| formula | space group | case | method | remark | donor level (1+/0) above Ev [eV] |
|---|---|---|---|---|---|
| Li3PrS3 | R-3 | interstitial S | ML-r2SCAN with HSE06 band edges | further charges may be stable; 4f levels left out | 0.64 |